Surrogate-model predictions

formula	theory	remark	W_sep [J m⁻²]
I4/mmm In(001) on P-3m1 ZrTe2(0001)	ML-r2SCAN+rVV10	-	0.53
SrSiO3 (10-1)/SnS2 (0001)	ML-r2SCAN+rVV10	-	0.23
ThNi2 (0001)/Pt2Si (101)	ML-r2SCAN+rVV10	-	4.36
I4/mmm TiH2(101) on R-3m As(0001)	ML-r2SCAN+rVV10	-	0.8
Co2MnSi (111)/TlErS2 (0001)	ML-r2SCAN+rVV10	this method failed a lab check: work of separation	1.13
TiC (100)/BaHCl (001)	ML-r2SCAN+rVV10	this method failed a lab check: work of separation	0.47
Ta (110)/CaO (100)	ML-r2SCAN+rVV10	this method failed a lab check: work of separation	1.34
Ag (111) deposited on KBr (110)	ML-r2SCAN+rVV10	this method failed a lab check: a work of adhesion's change between two substrates	0.41
P-6m2 WN(0001) on Pm-3m YbIn(110)	ML-r2SCAN+rVV10	-	3.35
In (001)/Cr2AlC (0001)	ML-r2SCAN+rVV10	-	3.04
Ta5B6 (111)/Re (10-10)	ML-r2SCAN+rVV10	-	5.02
Pm-3m SmRh(111) on P42/mnm TaO2(100)	ML-r2SCAN+rVV10	-	2.2
AcH2 (111)/LiPd (10-10)	ML-r2SCAN+rVV10	-	2.28
Pm-3m Cu3Au(111) on I41/a BaAu2O4(110)	ML-r2SCAN+rVV10	this method failed a lab check: work of separation	1.63
Ta (110) deposited on B-ended ScB2 (0001)	ML-r2SCAN+rVV10	this method has passed no lab check, and failed one on pairs that react	7.71
RuAl (110) deposited on Nb-ended NbB2 (0001)	ML-r2SCAN+rVV10	this method has passed no lab check, and failed one on pairs that react	5.2
MgPd (110)/Cr3C (010)	ML-r2SCAN+rVV10	-	3.6
Pt2B (10-10)/YB12 (111)	ML-r2SCAN+rVV10	-	3.73
Ni3B (010)/Ni3P (101)	ML-r2SCAN+rVV10	-	4.44
R-3c Al2O3(0001) on Fddd RuAl2(001)	ML-r2SCAN+rVV10	-	1.65
CuTe (001)/MgAu (100)	ML-r2SCAN+rVV10	-	1.21
Im-3m W(110) on I41/a BaWO4(101)	ML-r2SCAN+rVV10	this method failed a lab check: work of separation	0.66
FeNi3 (110)/AlB2-type YSi2 (11-20)	ML-r2SCAN+rVV10	-	3.27
Fm-3m LaH2(110) on P63/mmc K3P(10-10)	ML-r2SCAN+rVV10	this method failed a lab check: work of separation	0.55
Ama2 Sr2GeSe4(100) on Pbcn MgTe2O5(001)	ML-r2SCAN+rVV10	-	0.76
MgSc2S4 (110)/ZnGeP2 (110)	ML-r2SCAN+rVV10	-	0.75
CsBr (110)/RbN3 (001)	ML-r2SCAN+rVV10	-	0.29
Cu (111)/Ir2Si (010)	ML-r2SCAN+rVV10	-	3.74
ScTe (10-10)/BiSe2 (10-1)	ML-r2SCAN+rVV10	this method failed a lab check: work of separation	1.39
IrO2 (100)/RbDyS2 (10-14)	ML-r2SCAN+rVV10	this method failed a lab check: work of separation	1.54
ZrOS (110)/Ag2O (110)	ML-r2SCAN+rVV10	-	1.34
Pt3Sn(111) on LaInO3(010) (orthorhombic perovskite structure)	ML-r2SCAN+rVV10	this method failed a lab check: a work of adhesion's change between two substrates	1.95